Machine-learning estimates, not calculations

zinc-blende InP (F-43m), vacancy of In next to interstitial N | ML-estimated DFT-HSE06 (remark: shallow levels aren't counted) | transition level ε(+1/0) measured from the VBM: 0.31 eV
m-zirconia, Ba on the Zr site adjacent to C on the O site | ML-estimated DFT-HSE06 (remark: shallow levels aren't counted) | transition level ε(-2/-4) measured from the VBM: 4.21 eV
HfO2 (Pca21), Re on Hf's site next to Re on Hf's site | estimated DFT-HSE06 | binding energy Eb (energy cost of separating the pair) for Re_Hf⁻³ + Re_Hf⁻³ ⇌ (Re_Hf–Re_Hf)⁻⁶: -0.5 eV
rhombohedral perovskite lanthanum aluminate, Ag on the La site adjacent to Ga on the Al site | ML-DFT-HSE06 | binding energy Eb (energy cost of separating the pair) for Fermi level at the valence band maximum: 0.14 eV
alpha-alumina, Be on the Al site adjacent to P on the O site | ML-DFT-HSE06 | binding energy Eb (energy cost of separating the pair) for Be_Al⁻¹ + P_O⁺³ ⇌ (Be_Al–P_O)⁺²: 3.1 eV
low quartz (silica), F on the O site adjacent to K in an interstitial position | ML-DFT-HSE06 | binding energy Eb (energy cost of separating the pair) for F_O⁺¹ + Kᵢ⁺¹ ⇌ (F_O–Kᵢ)⁺²: -0.86 eV
wurtzite aluminum nitride (#186), Mo on the Al site adjacent to Re on the Al site | ML-predicted DFT-HSE06 (remark: shallow levels aren't counted) | transition level ε(+5/+4) measured from the VBM: 0.23 eV
4H-silicon carbide, Pd on the C site adjacent to a C interstitial | ML-DFT-HSE06 | binding energy Eb (energy cost of separating the pair) for Fermi level at the conduction band minimum: 1.18 eV
wurtzite gallium nitride (#186), O on the N site adjacent to O in an interstitial position | ML-estimated DFT-HSE06 | binding energy Eb (energy cost of separating the pair) for O_N⁺¹ + Oᵢ⁻² ⇌ (O_N–Oᵢ)⁻¹: 2.2 eV
β-silicon nitride, Zn hopping between interstitial positions, charge state 0 | ML-DFT-r2SCAN | migration barrier: 0.12 eV
HfSiO₄ (hafnium silicate) (#141), B on the Si site adjacent to Cl in an interstitial position | ML-DFT-HSE06 | binding energy Eb (energy cost of separating the pair) for B_Si⁺¹ + Clᵢ⁺¹ ⇌ (B_Si–Clᵢ)⁺²: 1.66 eV
tetragonal strontium titanate (#140), C on the O site adjacent to Hf on the Sr site | ML-DFT-HSE06 (remark: shallow levels aren't counted) | transition level ε(+8/+6) measured from the VBM: 1.74 eV
diamond cubic Si (Fd-3m), As on Si's site next to Pd on Si's site | surrogate DFT-HSE06 | binding energy Eb (energy cost of separating the pair) for Fermi level in the middle of the gap: 0.49 eV
wurtzite zinc oxide, Pd hopping between interstitial positions, charge state +2 | estimated DFT-r2SCAN | migration barrier: 0.98 eV
diamond-cubic Ge (Fd-3m), As on Ge's site next to Li on Ge's site | estimated DFT-HSE06 (remark: shallow levels aren't counted) | transition level ε(0/-2) measured from the VBM: 0.3 eV
zinc blende gallium arsenide, Be on the Ga site adjacent to F on the As site | ML-DFT-HSE06 | binding energy Eb (energy cost of separating the pair) for Be_Ga⁻¹ + F_As⁰ ⇌ (Be_Ga–F_As)⁻¹: 0.52 eV